triclinic LiRhC3 in P-1, triclinic by ML-r2SCAN → direction-averaged coefficient of linear thermal expansion (CLTE) at 300 K 14.4 ppm/K
rhombohedral BaTh(BO3)2 in R-3, rhombohedral by ML-r²SCAN, quasi-harmonic to first order → αV/3 at 300 K (r2SCAN) 5.6 ppm/K